Estimates, from a fitted model

# ML-estimated work function Φ [electron volts]
Ba2ScAlTe5: 4.5
PbBi1.7Sb0.3Te4: 5.1
GaHfS: 4.3
V4GaO8: 4.4
DyGa4: 4.0
K2SnI6: 5.2
Ba0.8Mn0.2CuSeF: 4.4
TbO6 (space group Pm-3m): 5.8
H2N: 4.9
TlBi0.61Sb0.39Te2: 4.7
Y0.15Sc0.85 (space group P63/mmc): 3.4
CoBa: 2.3
Ca2O: 2.9
Ba0.83La0.17Br6: 5.2